Estimates for ideal, clean interfaces

surrogate r2SCAN+rVV10 gives a film of TiN (100) on AgCoO2 (10-10) (remark: this method failed a lab check: work of separation) a work of separation of 1.7 J/m2. surrogate r2SCAN+rVV10 predicts that F-43m GaN(100) on F-43m SiC(100) has a work of separation of 8.8 J/m2. surrogate r2SCAN+rVV10 predicts that a film of PdSb2 (110) on NiSb (10-11) has a work of separation of 2.1 J/m2. surrogate r2SCAN+rVV10 predicts that a film of ThN (100) on Sr2Ge (001) (remark: this method failed a lab check: work of separation) has a work of separation of 0.9 J/m2. surrogate r2SCAN+rVV10 predicts that a film of Ru (10-11) on Fe2B (001) has a work of separation of 5.3 J/m2. surrogate r2SCAN+rVV10 predicts that a film of Ir (111) on B (10-11) (remark: this method failed a lab check: work of separation) has a work of separation of 4.3 J/m2. surrogate r2SCAN+rVV10 predicts that a film of fcc Co (111) on ε-GaSe (0001) (remark: this method failed a lab check: work of separation) has a work of separation of 0.7 J/m2. surrogate r2SCAN+rVV10 gives a film of CaMg2N2 (10-11) on MgB4 (001) a work of separation of 2.1 J/m2. surrogate r2SCAN+rVV10 predicts that Ce (001) on MgTiO3 (10−14) (remark: this method failed a lab check: a work of adhesion's change between two substrates) has a work of separation of 1.7 J/m2. surrogate r2SCAN+rVV10 gives a film of HfMo2 (111) on TbMg (111) a work of separation of 3.8 J/m2. surrogate r2SCAN+rVV10 predicts that Sb (0001) on quartz-structured GeO2 (0001) (remark: this method failed a lab check: a work of adhesion's change between two substrates) has a work of separation of 0.3 J/m2. surrogate r2SCAN+rVV10 gives a film of In (110) on HgCdTe2 (100) [zincblende (110)] (remark: this method failed a lab check: work of separation) a work of separation of 0.6 J/m2. surrogate r2SCAN+rVV10 gives a film of YPt3 (100) on SrCaGe (001) (remark: this method failed a lab check: work of separation) a work of separation of 3 J/m2. surrogate r2SCAN+rVV10 predicts that a film of ScRh3 (110) on Mo (110) has a work of separation of 5 J/m2. surrogate r2SCAN+rVV10 predicts that a film of Fe (110) on Nb3B2 (111) has a work of separation of 5 J/m2. surrogate r2SCAN+rVV10 gives Pm-3m TiRu(110) on Ccce AuSn4(001) a work of separation of 2.8 J/m2. surrogate r2SCAN+rVV10 predicts that a film of MoN (11-20) on PrN (100) (remark: this method failed a lab check: work of separation) has a work of separation of 2.3 J/m2. surrogate r2SCAN+rVV10 predicts that a film of Mg (0001) on Tc (10-10) has a work of separation of 2.9 J/m2. surrogate r2SCAN+rVV10 gives P6/mmm LaGa2(10-12) on Fm-3m La(100) a work of separation of 2.4 J/m2. surrogate r2SCAN+rVV10 predicts that a film of SrGd2O4 (100) on BAs (111)A has a work of separation of 0.7 J/m2. surrogate r2SCAN+rVV10 gives a film of NiB (010) on Nb2GaC (0001) a work of separation of 4.5 J/m2. surrogate r2SCAN+rVV10 gives Fddd TiGe2(001) on P21212 Pd7Se4(010) a work of separation of 2.6 J/m2. surrogate r2SCAN+rVV10 predicts that a film of δ-NbN (100) on Ge2Sb2Te5 (0001) (remark: this method failed a lab check: work of separation) has a work of separation of 0.8 J/m2. surrogate r2SCAN+rVV10 predicts that a film of Cr (100) on ZrRh3 (111) has a work of separation of 3.9 J/m2. surrogate r2SCAN+rVV10 gives CuPd (110) on PtSi (011) (remark: this method has passed no lab check, and failed one on pairs that react) a work of separation of 3.2 J/m2. surrogate r2SCAN+rVV10 predicts that Cmcm HfSi2(021) on C2/m As2Te3(001) (remark: this method failed a lab check: work of separation) has a work of separation of 1 J/m2. surrogate r2SCAN+rVV10 predicts that a film of YbSi2 (11-20) on TaSi2 (0001) has a work of separation of 2.4 J/m2. surrogate r2SCAN+rVV10 predicts that a film of BeO (11-20) on BaHBr (001) has a work of separation of 0.4 J/m2. surrogate r2SCAN+rVV10 predicts that a film of YbHg (100) on Zr3Si (100) has a work of separation of 2.4 J/m2. surrogate r2SCAN+rVV10 predicts that a film of Hf5Si3 (10-10) on hexagonal MoS2 (0001) (remark: this method failed a lab check: work of separation) has a work of separation of 2 J/m2. surrogate r2SCAN+rVV10 predicts that a film of cubic CdS (100) on Rh2S3 (100) has a work of separation of 1.1 J/m2. surrogate r2SCAN+rVV10 gives a film of LaSb (100) on Nd (0001) a work of separation of 1.4 J/m2.